compound, functional, remark, E [GPa]
amorphous Hf23C33H19N25 at 2.011 g/cm³, ML-r2SCAN+rVV10, a learned potential made the glass, 138
amorphous 85.1SnO2–12.3ZnO–2.6Al2O3 (mol%), ML-r2SCAN+rVV10, a learned potential made the glass, 128
amorphous 63.9Y2O3–36.1CaO (mol%), ML-r2SCAN+rVV10, a learned potential made the glass, 99
amorphous 50.9Al2O3–34.3B2O3–14.8SiO2 (mol%), ML-r2SCAN+rVV10, a learned potential made the glass, 96